Estimates, from a fitted model

For each compound: ML-estimated longitudinal wave velocity [km s⁻¹]; ML-estimated enthalpy of formation ΔH_f [eV per atom]
CaZnC2O6 is 6.6 -2.10
Ir0.8Cr0.2O2 is 6.2 -1.07
Sb0.98Te0.02 is 3.26 -0.03
BaNi2As1.56P0.44 is 4.14 -0.75
thallium tribromide is 1.95 -0.58
Bi1.37Sb0.55Pt0.92Sc0.08 is 3.30 -0.37
Ni2ZnZrSb2 is 4.72 -0.60
Eu0.54Co3.9Fe0.1Sb12 is 4.54 -0.21